# Neural-network predictions for real and hypothetical materials (not first-principles results)

Formula, Space group, System, Theory, Remark, Result
CdMgSeTe, No. 160, "vacant Cd site (Va_Cd), at the allowed chemical potentials that minimize its formation energy", ML-r²SCAN+rVV10 with HSE06 band edges, further charges may be stable, formation energy (E_F = E_g/2) 1.12 eV
FNa2O2Y, No. 164, (10-12) facet, ML-DFT-r2SCAN, -, ionization potential 4.35 eV
"junction between Zn0.625Cd0.375S0.375Te0.625 and AlSb, pseudomorphic on InP(001)", -, -, ML-HSE06 + spin-orbit coupling, this method failed a lab check, conduction band offset of AlSb with respect to Zn0.625Cd0.375S0.375Te0.625 0.35 eV
Al3Ga2In5Mn10, No. 63, -, ML-r²SCAN+rVV10, -, shear modulus μ 54 GPa
Ag(111) on Zr-ended CaZrO3(010) (orthorhombic perovskite structure), -, -, ML-r²SCAN+rVV10, this method failed a lab check, interface separation energy 0.90 J m⁻²
monoclinic La2Si2O7(001) covered by cubic AlSb(111)B, -, -, ML-r²SCAN+rVV10 with HSE06 band edges, -, valence band offset of AlSb with respect to La2Si2O7 3.82 eV
VPt3/BAs(001) Schottky junction, -, -, ML-DFT-r2SCAN, -, interface energy 0.84 J m⁻²
amorphous Si0.6Hf0.4O2 on InGaAs2, -, -, ML-r²SCAN with hybrid band edges, a learned potential made the glass; this method failed a lab check, "conduction band offset (CBO, barrier for electrons) 3.94 eV"
La0.6Si0.34Zr0.06O1.236N0.309 glass, -, -, ML-r²SCAN+rVV10, a learned potential made the glass, ΔE_form -3.12 eV atom⁻¹
N2OZr2, No. 12, Sc on the Zr site (Sc_Zr), "an ML model of the study of a defect (r²SCAN, against HSE06's band edges)", further charges may be stable, "defect formation energy (DFE) with E_F at the center of the band gap, under defect-favoring growth conditions 1.31 eV"
BaCs2NpSe4, No. 14, -, ML-DFT-HSE06, -, estimated E_gap 1.93 eV
HfSn2Se4, Pnma, (101) surface, ML-r²SCAN+rVV10, -, ionization potential 4.81 eV
Be2F13O3Ta3, No. 9, (201) facet, ML-r²SCAN+rVV10, -, specific surface energy 0.44 J m⁻²
Au3BaSi2, No. 59, (101) facet, ML-DFT-r2SCAN, -, vacuum work function 3.52 eV
Cs2F6HfMnO6Ta2, No. 12, -, ML-PBEsol+U, without LO-TO splitting, highest optical phonon frequency at Γ 914 cm⁻¹
Sb21Se79 glass (at.%), -, -, ML-DFT-r2SCAN, a learned potential made the glass, DC dielectric constant 17.6
bilayer LaCl3, -, -, ML-r²SCAN+rVV10, this method failed a lab check, separation energy per unit area 0.312 J m⁻²
chromium(II) orthosilicate, No. 227, -, ML-r²SCAN+U, -, m_e* 2.50 m0
BiGa5In5, No. 187, (0001) facet, ML-DFT-r2SCAN, -, specific surface energy 0.34 J m⁻²
1L-WSi2N4 supported on Re(10-10), -, -, ML-r²SCAN+rVV10, -, rigid work of separation 0.52 J m⁻²
Pt5S6Tl2, No. 14, -, ML-DFT-r2SCAN, -, static dielectric constant ε_0 20.9
"junction between InAs and Al0.6875Ga0.3125As0.5P0.0625Sb0.4375, pseudomorphic on GaSb(110)", -, -, ML-HSE06 + spin-orbit coupling, this method failed a lab check, conduction band offset of Al0.6875Ga0.3125As0.5P0.0625Sb0.4375 with respect to InAs 0.96 eV
MgZnSe2, Cm, "Al on Zn's site, in the growth that favours it most", ML-r²SCAN+rVV10 with HSE06 band edges, further charges may be stable, formation energy (E_F = E_g/2) -0.40 eV
Ga4Al6BiSb7As2, P1, -, ML-r²SCAN+D4, -, shear modulus μ 32.9 GPa
amorphous Si72Sr28 oxynitride with 21% N, -, -, ML-DFT-r2SCAN, a learned potential made the glass, estimated band gap (tail states included) 3.51 eV
1L-SnS2 supported on PdTe2, -, -, ML-r²SCAN+rVV10 with HSE06 band edges, this method failed a lab check, Schottky barrier to the conduction band 0.26 eV
C5H6As3I, No. 2, -, ML-r²SCAN+rVV10, -, m_e* 1.60 m0
GaGd3O6, No. 148, (10-17) facet, an ML model of the study of adsorption in HSE06+D4 (starting from r²SCAN's structures), -, ΔE_ads(H2O) at the HSE06-D4 level -1.19 eV
Au5Pd2Pt3Se12Te8, No. 123, -, ML-DFT-r2SCAN, without LO-TO splitting, highest optical phonon frequency at Γ 225 cm⁻¹
Pb2Tl, No. 164, -, ML-DFT-r2SCAN, -, B_0 36.5 GPa
monolayer PtS2 on Ru(10-11), -, -, ML-r²SCAN+rVV10, -, rigid work of separation 2.52 J m⁻²
(HfO2)0.919(K2O)0.081 glass, -, -, ML-r²SCAN+rVV10, a learned potential made the glass, E 121 GPa